Estimated by a model fitted to DFT

{"formula": "Nb₃Au(110) [Pm3̄n] deposited on Mg₃Nb₆O₁₁(112̄0) [P3̄m1]", "xc": "ML-r²SCAN+rVV10", "remark": "this method failed a lab check: work of separation", "separation work [J/m2]": 3.07}
{"formula": "dititanium nitride (110) [P4₂/mnm] deposited on dimolybdenum nitride (001) [I4₁/amd]", "xc": "ML-r²SCAN+rVV10", "separation work [J/m2]": 4.73}
{"formula": "tantalum diantimonide (001) [C2/m] deposited on ruthenium aluminide (111) [Pm3̄m]", "xc": "ML-r²SCAN+rVV10", "separation work [J/m2]": 4.52}
{"formula": "Fm-3m CoSi2(111) on Fm-3m CaF2(111)", "xc": "ML-r²SCAN+rVV10", "remark": "this method failed a lab check: work of separation", "separation work [J/m2]": 0.62}
{"formula": "Ti₂AlN(0001) [P6₃/mmc] deposited on CsAgO(110) [I4/m]", "xc": "ML-r²SCAN+rVV10", "remark": "this method failed a lab check: work of separation", "separation work [J/m2]": 3.27}
{"formula": "bismuth(0001) [R3̄m] deposited on zinc sulfide (0001)A [P6₃mc]", "xc": "ML-r²SCAN+rVV10", "remark": "this method failed a lab check: work of separation", "separation work [J/m2]": 0.32}
{"formula": "zirconium disilicide (010) [Cmcm] deposited on alumina(011̄2) [R3̄c]", "xc": "ML-r²SCAN+rVV10", "remark": "this method failed a lab check: work of separation", "separation work [J/m2]": 1.44}
{"formula": "Cr₅B₃(001) [I4/mcm] deposited on ScPt₃(100) [Pm3̄m]", "xc": "ML-r²SCAN+rVV10", "separation work [J/m2]": 5.52}